Properties predicted by machine learning for materials that may not exist:

Compound & Symmetry & Method & Remark & Highest zone-center phonon [cm-1] \\
\hline
MnAl₄B₂O₁₀ & P2₁/c, no. 14 & ML-r²SCAN+U & without LO-TO splitting & 1101 \\
Ti₂Sn₃O₁₀ & Cmm2, no. 35 & ML-r²SCAN+U & without LO-TO splitting & 806 \\
PtSnO₄ & P2/c, no. 13 & ML-hybrid DFT (HSE06) & without LO-TO splitting & 761 \\
sodalite-type Cd₄Al₆O₁₂S & - & ML-DFT (r2SCAN) & without LO-TO splitting & 862 \\
Ag₇NaNb₈O₁₆F₁₆ & P1, no. 1 & ML-r²SCANh & without LO-TO splitting & 962 \\
YbAgO2 & R-3m & ML-DFT (r2SCAN) & without LO-TO splitting & 594 \\
Na₄Ta₃Cu₂O₉ & Cmcm, no. 63 & ML-DFT (r2SCAN) & without LO-TO splitting & 789 \\
K₂AgCl₃ & Pnma, no. 62 & ML-r²SCAN+rVV10 & without LO-TO splitting & 218 \\